# Approximate values from a learned model for materials that may not exist (not simulated directly)

| compound | theory | remark | work of separation [J/m²] |
|---|---|---|---|
| 2L-CdIn2Se4 | ML-r2SCAN+rVV10 | this method failed a lab check | 0.31 |
| 2L-TiHfTe4 | ML-r2SCAN+rVV10 | this method failed a lab check | 0.34 |
| 2L-Rh2SbTe2 | ML-r2SCAN+rVV10 | this method failed a lab check | 0.65 |
| 2L-Sr2CuO2Br2 | ML-r2SCAN+rVV10 | this method failed a lab check | 0.30 |
| 2L-GeBi2S4 | ML-r2SCAN+rVV10 | this method failed a lab check | 0.28 |
| 2L-ThTeSe | ML-r2SCAN+rVV10 | this method failed a lab check | 0.30 |
| 2L-BiTeO4(OH) | ML-r2SCAN+rVV10 | this method failed a lab check | 0.43 |
| bilayer VOBr2 | ML-r2SCAN+rVV10 | this method failed a lab check | 0.24 |
| 2L-NiS | ML-r2SCAN+rVV10 | this method failed a lab check | 0.45 |
| 2L-Bi2S2O | ML-r2SCAN+rVV10 | this method failed a lab check | 0.35 |
| 2L-ZrNI | ML-r2SCAN+rVV10 | this method failed a lab check | 0.26 |
| 2L-GeCr2Te4 | ML-r2SCAN+rVV10 | this method failed a lab check | 0.35 |
| 2L-CrAgP2S6 | ML-r2SCAN+rVV10 | this method failed a lab check | 0.25 |
| 2L-AlSBr | ML-r2SCAN+rVV10 | this method failed a lab check | 0.19 |
| 2L-SiAs2 | ML-r2SCAN+rVV10 | this method failed a lab check | 0.29 |
| 2L-AgInTe2Se6 | ML-r2SCAN+rVV10 | this method failed a lab check | 0.34 |
| bilayer MoO2F2 | ML-r2SCAN+rVV10 | this method failed a lab check | 0.30 |
| 2L-Zn3Al2Se6 | ML-r2SCAN+rVV10 | this method failed a lab check | 0.31 |
| 2L-AgCN2H3 | ML-r2SCAN+rVV10 | this method failed a lab check | 0.36 |
| 2L-YOCl | ML-r2SCAN+rVV10 | this method failed a lab check | 0.27 |
| 2L-AgSnPO3F(OH) | ML-r2SCAN+rVV10 | this method failed a lab check | 0.53 |
| 2L-TaTe4Br | ML-r2SCAN+rVV10 | this method failed a lab check | 0.30 |